Estimates, from a fitted model

For each compound: ML-estimated bandgap [eV]; ML-estimated thermal conductivity [W/mK]; ML-estimated average atomic volume [Å³ per atom]
Ge0.95Si0.05As: 0.92 7.4 22.9
Ga2P4O13: 6.87 5.1 12.05
NaCa5TaP2O13: 5.48 1.52 13.01
MgS0.7Se0.3: 4.78 3.88 18.60
DySCl: 3.53 1.96 25.5
Zn0.88Cu0.12Cr2O4: 2.67 8.2 10.35
Eu2Si0.97Ge0.03S4: 2.10 1.36 24.1
Ga7BSb8: 0.66 7.8 26.9